- monoclinic Ba₃WO₆ (space group C2/c): ML-r²SCAN+U K0 93 GPa
- orthorhombic CsRbMnBr₄ (space group Imm2): ML-r²SCAN+U K0 14.0 GPa
- cubic Ca₄B₆O₁₂S (space group I-43m): ML-r2SCAN K0 136 GPa
- Zr3Ta9Mo10Pt4 (space group Pm): ML-r²SCAN+rVV10 K0 234 GPa
- monoclinic Ce₃Co₂₂Ge₁₂C₄ (space group C2/m): ML-r2SCAN K0 172 GPa
- triclinic Rb₂KNp₂O₇ (space group P-1): ML-r²SCAN+U K0 61 GPa
- monoclinic ZnTeSeO₅ (space group Cc): ML-r2SCAN K0 43.3 GPa
- tetragonal ScTa₅GeB₄Rh (space group P4/mmm): ML-r2SCAN K0 226 GPa
- RbAsF6 (space group R-3m): ML-r2SCAN K0 18.1 GPa
- monoclinic ZnSO₄ (space group C2/c): ML-r²SCAN+U K0 34.2 GPa
- Mn15Pd3Rh2 (space group P4/nbm): ML-r2SCAN K0 109 GPa
- monoclinic Pr₂TbNbN₄ (space group C2/c): ML-PBEsol K0 182 GPa
- orthorhombic CsSbClF₃ (space group Pbca): ML-r2SCAN K0 15.0 GPa
- monoclinic Ba₈NiPd₃O₁₂ (space group Pm): ML-r²SCAN+U K0 87 GPa
- monoclinic Mn₂Te₃Se (space group Pm): ML-r²SCAN+rVV10 K0 33.6 GPa
- orthorhombic Pt₁₃Zn₃ (space group Amm2): ML-r2SCAN K0 243 GPa